Predictions of a model fitted to DFT:

amorphous Al47Ba36Zr17 oxide | ML-r²SCAN+rVV10 (remark: a learned potential made the glass) | formation energy -3.32 eV/atom
melt-quenched amorphous Zr₄₀Sn₇As₄₂S₁₁ (at.%) | ML-r²SCAN+rVV10 (remark: a learned potential made the glass) | formation energy -0.89 eV/atom
melt-quenched amorphous Hf₀.₄₇La₀.₃₄Zr₀.₁₉O₀.₆N₀.₈₂ | ML-r²SCAN+rVV10 (remark: a learned potential made the glass) | formation energy -2.51 eV/atom
amorphous Co63B22Nb15 | ML-DFT-r2SCAN (remark: a learned potential made the glass) | formation energy -0.04 eV/atom
melt-quenched amorphous HfO₂–B₂O₃–Ta₂O₅ (63.9 mol% HfO₂, 22.4 mol% B₂O₃, 13.6 mol% Ta₂O₅) | ML-r²SCAN+rVV10 (remark: a learned potential made the glass) | formation energy -3.20 eV/atom
melt-quenched amorphous B₁₁H₈N₂₉Si₅₂ (2.479 g/cc) | ML-r²SCAN+rVV10 (remark: a learned potential made the glass) | formation energy -0.37 eV/atom
amorphous Fe83W17 | ML-DFT-r2SCAN (remark: a learned potential made the glass) | formation energy 0.25 eV/atom
a-Fe₈₅B₆C₉ (at.%) | ML-DFT-r2SCAN (remark: a learned potential made the glass) | formation energy 0.15 eV/atom
melt-quenched amorphous TiO₂–Nb₂O₅–La₂O₃–SiO₂ (71.1 mol% TiO₂, 13.9 mol% Nb₂O₅, 6.6 mol% La₂O₃, 8.4 mol% SiO₂) | ML-r²SCAN+rVV10 (remark: a learned potential made the glass) | formation energy -3.23 eV/atom
melt-quenched amorphous ZnO–Al₂O₃ (78 mol% ZnO, 22 mol% Al₂O₃) | ML-r²SCAN+rVV10 (remark: a learned potential made the glass) | formation energy -2.23 eV/atom
melt-quenched amorphous Ge₂₆Sb₂₄Te₅₀ (at.%) | ML-r²SCAN+rVV10 (remark: a learned potential made the glass) | formation energy 0.05 eV/atom
melt-quenched amorphous Al₀.₈₆La₀.₁₄O₀.₇₅N₀.₅ | ML-r²SCAN+rVV10 (remark: a learned potential made the glass) | formation energy -2.49 eV/atom
melt-quenched amorphous ZrO₂–La₂O₃–Ta₂O₅ (90.1 mol% ZrO₂, 5.5 mol% La₂O₃, 4.4 mol% Ta₂O₅) | ML-r²SCAN+rVV10 (remark: a learned potential made the glass) | formation energy -3.64 eV/atom
amorphous La63Al16Ti11Ta10 oxide | ML-r²SCAN+rVV10 (remark: a learned potential made the glass) | formation energy -3.59 eV/atom
melt-quenched amorphous B₈₅N₁₅ (at.%, 2.198 g/cc) | ML-r²SCAN+rVV10 (remark: a learned potential made the glass) | formation energy -0.05 eV/atom
amorphous S66Ca20Co14 oxynitride with 33% N | ML-r²SCAN+rVV10 (remark: a learned potential made the glass) | formation energy -1.59 eV/atom
melt-quenched amorphous HfO₂–In₂O₃–SnO₂ (69.9 mol% HfO₂, 22.7 mol% In₂O₃, 7.4 mol% SnO₂) | ML-r²SCAN+rVV10 (remark: a learned potential made the glass) | formation energy -2.93 eV/atom
melt-quenched amorphous As₁₂P₇Te₂₂Se₅₉ (at.%) | ML-r²SCAN+rVV10 (remark: a learned potential made the glass) | formation energy 0.05 eV/atom
a-Fe₅₁W₁₄B₃₅ (at.%) | ML-DFT-r2SCAN (remark: a learned potential made the glass) | formation energy 0.02 eV/atom
melt-quenched amorphous SiO₂–Ga₂O₃–Al₂O₃ (95.8 mol% SiO₂, 2.6 mol% Ga₂O₃, 1.6 mol% Al₂O₃) | ML-r²SCAN+rVV10 (remark: a learned potential made the glass) | formation energy -2.93 eV/atom
melt-quenched amorphous Si₀.₈₅Ba₀.₁₅O₁.₆₆N₀.₁₃ | ML-r²SCAN+rVV10 (remark: a learned potential made the glass) | formation energy -2.88 eV/atom
melt-quenched amorphous Hf₀.₄₂Sc₀.₃₆Ba₀.₂₂O₁.₃₁N₀.₂ | ML-r²SCAN+rVV10 (remark: a learned potential made the glass) | formation energy -3.37 eV/atom
melt-quenched amorphous Y₀.₄₅Al₀.₄₂Sn₀.₁₃O₁.₂₂N₀.₂₃ | ML-r²SCAN+rVV10 (remark: a learned potential made the glass) | formation energy -2.97 eV/atom
melt-quenched amorphous Si₀.₈₆Bi₀.₁₄O₀.₈₃N₀.₇₃ | ML-r²SCAN+rVV10 (remark: a learned potential made the glass) | formation energy -1.85 eV/atom
melt-quenched amorphous Ni₆₄N₃₆ (at.%, 2.572 g/cc) | ML-r²SCAN+rVV10 (remark: a learned potential made the glass) | formation energy 0.24 eV/atom
a-Hf₆₆Zr₂₈B₆ (at.%) | ML-DFT-r2SCAN (remark: a learned potential made the glass) | formation energy 0.07 eV/atom
melt-quenched amorphous Si₀.₆₇Bi₀.₂₄B₀.₀₉O₀.₄₁N₀.₉₅ | ML-r²SCAN+rVV10 (remark: a learned potential made the glass) | formation energy -1.35 eV/atom
melt-quenched amorphous ZrO₂–SiO₂–Sc₂O₃–Bi₂O₃ (57.6 mol% ZrO₂, 24.7 mol% SiO₂, 10 mol% Sc₂O₃, 7.6 mol% Bi₂O₃) | ML-r²SCAN+rVV10 (remark: a learned potential made the glass) | formation energy -3.26 eV/atom
amorphous Y53Si42Ta5 oxide | ML-r²SCAN+rVV10 (remark: a learned potential made the glass) | formation energy -3.47 eV/atom
melt-quenched amorphous Ta₂O₅–Lu₂O₃–Al₂O₃ (63 mol% Ta₂O₅, 25 mol% Lu₂O₃, 12 mol% Al₂O₃) | ML-r²SCAN+rVV10 (remark: a learned potential made the glass) | formation energy -3.23 eV/atom
melt-quenched amorphous Bi₃₃Si₇Se₂₃S₃₇ (at.%) | ML-r²SCAN+rVV10 (remark: a learned potential made the glass) | formation energy -0.33 eV/atom
melt-quenched amorphous B₇₁N₂₉ (at.%, 2.540 g/cc) | ML-r²SCAN+rVV10 (remark: a learned potential made the glass) | formation energy -0.39 eV/atom